Values estimated by a neural network for possibly hypothetical materials (not simulated directly)

ML-r²SCAN+rVV10 gives SiMgZrOx glass (Si:Mg:Zr = 61:32:7) (remark: a learned potential made the glass) a gravimetric density of 2.80 g/cm^3.